formula; space group; theory; ΔE_f [eV per atom]
Sc2Pt5Ga; Cmmm; ML-r²SCAN; -1.1